Rough figures, taken from calculations and perturbed at random

With approximate HSE06, we obtain for the first-neighbour pair formed by F at an interstitial site and Cl on the C sublattice in 4H-SiC a charge-neutral pair binding energy of 3.34 eV.